Surrogate-model predictions for known or invented materials (not calculations).

With ML-HSE06, we obtain for orthorhombic Mg₆As₃Pd₅Rh₄ (Fdd2, #43) a predicted band-gap energy of 0.00 eV. Calculations on hexagonal Th₂SiC (P6₃/mmc, #194) with ML-HSE06 yield a predicted band-gap energy of 0.00 eV. With ML-HSE06 with spin–orbit coupling, we obtain for the interface of InₓAl₁₋ₓAs (x = 0.75) with In₀.₇₅Al₀.₂₅As₀.₄₃₇₅P₀.₅₆₂₅ (substrate: GaAs(001)) (remark: this method failed a lab check) a conduction-band offset (In₀.₇₅Al₀.₂₅As₀.₄₃₇₅P₀.₅₆₂₅ minus In₀.₇₅Al₀.₂₅As) of 0.25 eV. With ML-r²SCAN, we obtain for Pd2RhTe6 (C2/m) a ΔEf of -0.37 eV/atom. Calculations on the Mo(110)–monolayer SnSe interface with ML-r²SCAN+rVV10 with HSE06 band edges (remark: this method failed a lab check) yield an n-type barrier height of 0.70 eV. Calculations on monoclinic Bi₂Y₇Li₃Se₉S₆ (P2₁, #4) with ML-r²SCAN yield a compression modulus of 52 GPa. Calculations on orthorhombic CdRbSb (Pbca, #61) with ML-r²SCAN yield a compression modulus of 22.7 GPa. Calculations on HfS₂(0001) [P3̄m1]/MgGeP₂(001) [I4̄2d] with ML-r²SCAN+rVV10 with HSE06 band edges yield a valence-band offset (HfS₂ minus MgGeP₂) of -0.57 eV. With ML-r²SCAN, we obtain for a film of Zr₃Be on amorphous HfO₂, with 7 O/nm² at the interface (remark: a learned potential made the glass) a work of separation with slabs frozen at the interface geometry of 3.19 J/m². Calculations on trigonal ScNaSe₂ (P3̄m1, #164) with ML-r²SCANh yield a low-frequency dielectric constant of 14.0. Calculations on Ti6Bi2N (P-3m1) with ML-r²SCAN yield a plasma frequency of 2.14 eV. Calculations on hexagonal CdZr₂N (P6₃/mmc, #194) with ML-r²SCAN yield a ρ(300 K) of 30.2 μΩ·cm. Calculations on monoclinic ScI₂Cl (C2/m, #12) with ML-HSE06 yield a predicted band-gap energy of 3.02 eV. Calculations on amorphous Al0.9Zn0.1O1.45 on 3C-SiC with ML-r²SCAN with hybrid band edges (remark: a learned potential made the glass; this method failed a lab check) yield a CBO (Al₀.₉Zn₀.₁O₁.₄₅ relative to 3C-SiC) of 2.15 eV. With ML-r²SCAN+rVV10, we obtain for glassy Ge₁₈.₁Zn₁₁.₂In₉.₃O₆₁.₄ (remark: a learned potential made the glass) a dens. of 5.32 g/cm3. With ML-r²SCAN, we obtain for triclinic FeZn₅Ca₃Sr₃ (P1, #1) a modulus of rigidity (G) of 12.9 GPa. Calculations on the interface of SrSnO₃ with BaHfₓSn₁₋ₓO₃ (x = 0.75) (substrate: GdScO₃(001)) with an ML model of a dielectric-dependent hybrid with spin–orbit coupling (remark: this method failed a lab check) yield a valence-band offset (SrSnO₃ minus BaHf₀.₇₅Sn₀.₂₅O₃) of -0.20 eV. Calculations on the Ir₄Si₅(100) [P2₁/m]/Nd₂S₃(101) [Pnma] interface with ML-r²SCAN+rVV10 with HSE06 band edges (remark: this method failed a lab check; 4f levels left out) yield an n-type barrier height of 0.00 eV. Calculations on monoclinic Sc₂MnS₄ (C2/m, #12) (300 K) with ML-r²SCAN yield a lattice thermal conductivity κl in the absence of isotopic disorder of 3.4 W/m-K. With ML-r²SCAN, we obtain for a (110) slab of cubic Ti₆SiSb (Pm3̄, #200) a work function φ of 3.51 eV. With ML-r²SCAN, we obtain for orthorhombic CuTi₁₂Ta₂Zr₃ (Cmcm, #63) a predicted band-gap energy of 0.00 eV. With ML-r²SCAN+rVV10 with HSE06 band edges, we obtain for Ba₂PbO₄(001) [I4/mmm]/InP(110) [F4̄3m] a valence-band offset (Ba₂PbO₄ minus InP) of -1.66 eV. With ML-r²SCAN, we obtain for Co3Ta on amorphous HfSiO4 (remark: a learned potential made the glass; this method failed a lab check) an effective work function of 4.34 eV. With ML-r²SCAN, we obtain for the (010) surface of Ru2SbWO8 (Imm2) a work function φ of 5.43 eV.